According to ML-r²SCAN+U+rVV10, Cl₅MnSrTl (space group C2/c, #15) has a predicted band gap of 4.61 eV.

At the ML-r²SCAN+rVV10 level, Sn(100) on Ti2N(110) (anti-rutile structure) (remark: this method failed a lab check) shows a W_sep of 2.71 J/m2.

At the ML-HSE06+SOC level, the CdS/ZnₓCd₁₋ₓSe (x = 0.1875) heterojunction on a (001) InAs substrate (remark: this method failed a lab check) shows a conduction-band edge of Zn₀.₁₈₇₅Cd₀.₈₁₂₅Se above that of CdS of -0.05 eV.

At the ML-r2SCAN meta-GGA level, Ga₅Ti (space group F4̄3m, #216) shows an enthalpy of formation of -0.12 eV atom⁻¹.

At the ML model of a dielectric-dependent hybrid+SOC level, PbSn0.25Ti0.75O3/NaTa0.25Sb0.75O3 on SrZr0.25Ti0.75O3(001) (remark: this method failed a lab check) shows a conduction-band edge of NaTa₀.₂₅Sb₀.₇₅O₃ above that of PbSn₀.₂₅Ti₀.₇₅O₃ of -0.20 eV.

According to ML-r²SCAN+rVV10, SSb₄Se₇W (space group P1̄, #2) has a m_h of 1.37 m₀.

According to ML-r²SCAN+rVV10, cubic ZnGa₂O₄ (111) deposited on cubic SrTiO₃ (100) (remark: this method failed a lab check) has a W_sep of 2.26 J/m2.

According to ML-r2SCAN meta-GGA, S at infinite dilution in face-centered cubic platinum has a ΔH_sol (elemental solute reference) of 1.76 eV.

At the ML-r²SCAN+rVV10 level, Ge₀.₂₈Sb₀.₃₃Se₀.₃₉ glass (remark: a learned potential made the glass) shows an E-modulus of 29.0 GPa.

According to ML-DFT (PBEsol), As₄Hf₃ (space group I4̄3d, #220) has a resistivity ρ at 300 K of 76 μΩ-cm.

At the ML-r2SCAN meta-GGA level, the point defect Va_{Mo}⁰ in CaMo₃ (space group Pm3̄m, #221) (Mo-rich) shows a ΔE_f of 1.13 eV.

According to ML-r2SCAN meta-GGA, a neutral Ga vacancy in Hf3GaC2 (space group P63/mmc) (Ga-rich) has a ΔE_f of 2.86 eV.

According to ML-r2SCAN meta-GGA, Ag₂SiO₃ (silver metasilicate) (space group C2/c, #15) (remark: without LO-TO splitting) has a top zone-centre optical mode of 1022 cm-1.

At the ML-r2SCAN meta-GGA level, Al₆C₂Zn (space group Pc, #7) shows a plasma energy ħω_p of 4.44 eV.

At the ML-r²SCAN+rVV10 with HSE06 band edges level, the CoAl (110)/La₂O₃ (0001) interface shows an n-SBH of 2.11 eV.

According to ML-r2SCAN meta-GGA, a dilute As solute in W (space group Im-3m) has a ΔH_sol (elemental solute reference) of 1.93 eV.